ML-HSE gives ordered Rb₀.₅K₀.₅Te [Pbam] a high-frequency dielectric constant ε_∞ of 5.03. ML-r2SCAN+rVV10 gives Os(0001)/MoSi₂(001) (molybdenum disilicide type) (remark: this method failed a lab check) an interface separation energy of 4.83 J m⁻². ML-r2SCAN+rVV10 gives non-crystalline C₅Si₉₅ (2.368 g/cm3) (remark: a learned potential made the glass) an energy of formation from the elements of 0.28 eV per atom. ML-HSE06 + SOC gives In₀.₉₃₇₅Ga₀.₀₆₂₅As₀.₅P₀.₅/InP on GaSb(001) (remark: this method failed a lab check) a conduction band offset of the second layer with respect to the first layer of 0.24 eV. ML-r2SCAN+rVV10 predicts that Fm-3m Ag(111) on P4/nmm BaHBr(001) (remark: this method failed a lab check) has a work of separation per unit area of 0.44 J m⁻². ML-r2SCAN with HSE06 band edges predicts that a ScIn₃ contact to ZnO(0001) (remark: this method failed a lab check) has an electron Schottky barrier of -0.59 eV. an ML model of a dielectric-dependent hybrid + SOC gives β-Al0.5In0.25Ga1.25O3/β-Al1.5In0.5O3 on β-Al0.5Ga1.5O3(−201) (remark: this method failed a lab check) a conduction band offset of the second layer with respect to the first layer of 0.71 eV. ML-r²SCAN gives Cd₂Ti₉Hf₄N₁₂ [P-3m1] an estimated energy band gap of 0.00 eV. ML-r²SCAN gives PdCa₆O₈ [I4mm] a compression modulus of 114 GPa. ML-RPBE predicts that the (100) surface of IrCu3 [Pm-3m] has an adsorption energy of atomic hydrogen at the GGA-RPBE level of -0.38 eV. ML-r²SCAN predicts that amorphous Si75V21Al4 oxide (remark: a learned potential made the glass) has an estimated E_gap (incl. tail states) of 3.34 eV. ML-r2SCAN+rVV10 with HSE06 band edges gives the orthorhombic BaTiO₃(010)/TiCoSb(110) heterointerface a valence band offset of the film with respect to the substrate of -3.13 eV. ML-r2SCAN on a learned potential's paths predicts that O migration by the vacancy mechanism in BaYAgO3 [P21/m] (charge: -2, path: the easiest) has an E_mig of 0.77 eV. ML-r²SCAN predicts that Al₃YN₄ [P31m] has a formation energy of -1.46 eV per atom. ML-r2SCAN with hybrid band edges gives the a-Ti₀.₈Zn₀.₂O₁.₅₄N₀.₁₇/4H-SiC interface (remark: a learned potential made the glass; this method failed a lab check) an electron injection barrier of -0.50 eV. ML-r2SCAN+U predicts that Fe₂TlSm₃O₈ [P2/c] has a compression modulus of 96 GPa. ML-HSE06 + SOC gives In₀.₁₈₇₅Al₀.₈₁₂₅As₀.₀₆₂₅P₀.₉₃₇₅/ZnS₀.₅₆₂₅Te₀.₄₃₇₅ on GaAs(001) (remark: this method failed a lab check) a conduction band offset of the second layer with respect to the first layer of 0.42 eV. ML-r²SCAN predicts that Y in Cu at 400 K has a grain boundary segregation free energy of -1.47 eV. ML-r²SCAN gives a RuB₂ contact to InP(110) an interface energy of 1.34 J m⁻². ML-HSE06 + SOC predicts that Al₀.₉₃₇₅Ga₀.₀₆₂₅As₀.₆₈₇₅P₀.₃₁₂₅/In₀.₂₅Al₀.₇₅P on GaAs(110) (remark: this method failed a lab check) has a valence band offset of the first layer with respect to the second layer of 0.22 eV. ML-r²SCAN predicts that SrCa₃Cu₃Ag₄PRu₄ [C2/m] has a compression modulus of 87 GPa. ML-r²SCAN predicts that K2Ti2C5Se10 [I4/mmm] has a rigidity modulus of 8.4 GPa. ML-HSE predicts that HgZr6Br12 [R-3] has an estimated energy band gap of 0.93 eV. ML-r2SCAN+rVV10 predicts that CBi₂ [P-3m1] has an estimated energy band gap of 0.00 eV. ML-r2SCAN and r2SCAN+rVV10 predicts that Cs2RbNpCl6 [P21/c] has a static ε_r of 6.38. ML-r²SCAN gives Sc6RuIn2 [P-62m] a rigidity modulus of 35.6 GPa. ML-r²SCAN predicts that K₂NaCa₂TiSn₇O₂₀H [P-1] has an estimated energy band gap of 2.89 eV. ML-r²SCAN predicts that a Eu contact to H-terminated diamond(111) has an interface energy of -0.55 J m⁻². ML-r²SCAN predicts that BaZrIrO6 [P312] (remark: without LO-TO splitting) has an ω_max(Γ) of 701 cm^-1. ML-r²SCAN predicts that an IrSn₂ contact to AlAs(001) has an interface energy of 1.00 J m⁻². ML-r²SCAN gives Al₂Pd₂Sr₃ [Pbcm] a formation energy of -0.58 eV per atom. ML-r2SCAN with HSE06's shift predicts that a-Mg₈₂Al₁₈ (at.%) (remark: a learned potential made the glass; this method failed a lab check) has an estimated Tauc optical gap of 2.19 eV.